W4Nb(100) surface in I4/m by ML-DFT-r2SCAN -> workfunction 3.9 eV
Ti6TaSnO(001) surface in Pmn21 by ML-r2SCAN+rVV10 -> workfunction 3.9 eV